Learned estimates of DFT results (not simulated directly):

ML-r²SCAN+rVV10 run on A15 W(111) on top of spinel ZnCr2O4(110) (remark: this method failed a lab check) finished: W_sep = 3.24 J/m2